Values estimated by a neural network for possibly hypothetical materials:

Compound; Symmetry; Case; Functional; Remark; Result
Re(0001)–single-layer ZrNCl interface; -; -; ML-r2SCAN+rVV10 with HSE06 band edges; this method failed a lab check; φ_Bn 0.1 eV
Zr2Te5; Cmcm, no. 63; -; ML-r2SCAN+D4; -; bulk modulus B_0 29 GPa
LaTa3O9; C2/m, no. 12; (11-1) face; ML-r2SCAN+rVV10; -; γ_surf 1.3 J/m^2
Cu2TiO4; I4_1/a, no. 88; (211) face; ML-r2SCAN+U; -; ionization energy 6.1 eV